Approximate values: calculated results with some random noise added.

For InAs0.9375P0.0625/In0.875Ga0.125As0.5P0.5 on GaSb(001), we find the approximate HSE06+SOC CBO (In0.875Ga0.125As0.5P0.5 relative to InAs0.9375P0.0625) to be about 0.22 eV.
This section concerns the junction between AlxGa1−xSb (x = 0.5625) and InAs, pseudomorphic on GaSb(001), whose CBO (InAs relative to Al0.5625Ga0.4375Sb) in approximate HSE06+SOC is -1.3 eV.
The value we adopt for the approximate HSE06+SOC CBO (Al0.375Ga0.625Sb relative to AlSb) of the junction between AlSb and AlxGa1−xSb (x = 0.375), pseudomorphic on InAs(001) is about -0.05 eV.
Method: approximate HSE06+SOC; property: CBO (In0.5Al0.0625Ga0.4375Sb relative to GaSb); structure: the junction between GaSb and In0.5Al0.0625Ga0.4375Sb, pseudomorphic on GaSb(001); value: 0.18 eV.
Checked the approximate dielectric-dependent hybrid+SOC CBO (LaSc0.5In0.5O3 relative to LaSc0.75Y0.25O3) for the junction between LaScxY1−xO3 (x = 0.75) and LaScxIn1−xO3 (x = 0.5), pseudomorphic on LaSc0.5In0.5O3(001) (remark: this method failed a lab check: barrier for electrons) and got about 0.39 eV.
For the junction between La0.5Y0.5Al0.5Ga0.5O3 and AgNbO3, pseudomorphic on LSAT(001) (remark: this method failed a lab check: barrier for electrons), approximate dielectric-dependent hybrid+SOC gives the CBO (AgNbO3 relative to La0.5Y0.5Al0.5Ga0.5O3) as -3.8 eV.
Based on approximate HSE06+SOC, the CBO (Al0.375Ga0.625As0.625P0.375 relative to GaAs) for GaAs/Al0.375Ga0.625As0.625P0.375 on GaAs(110) is estimated at about 0.24 eV.
Applied to In0.3125Ga0.6875P/In0.4375Al0.125Ga0.4375P on GaAs(110), approximate HSE06+SOC gives the CBO (In0.4375Al0.125Ga0.4375P relative to In0.3125Ga0.6875P) as 0.00 eV.
[approximate HSE06+SOC] The CBO (In0.1875Ga0.8125As0.3125P0.6875 relative to In0.625Al0.375P) for the junction between InxAl1−xP (x = 0.625) and In0.1875Ga0.8125As0.3125P0.6875, pseudomorphic on GaAs(001) is about -0.27 eV.
System: the junction between ZnxCd1−xSe (x = 0.5625) and CdSe, pseudomorphic on MgS0.0625Se0.9375(001); functional: approximate HSE06+SOC; CBO (CdSe relative to Zn0.5625Cd0.4375Se): about -0.44 eV.
Q: What is the approximate HSE06+SOC CBO (Al0.6875Ga0.3125N relative to Al0.125Ga0.875N) for the junction between AlxGa1−xN (x = 0.125) and AlxGa1−xN (x = 0.6875), pseudomorphic on GaN(0001)? A: about 0.75 eV.
The short answer is that the approximate HSE06+SOC CBO (Si0.8125Ge0.1875 relative to Si0.25Ge0.75) for Si0.25Ge0.75/Si0.8125Ge0.1875 on Si0.25Ge0.75(001) is about -0.83 eV.
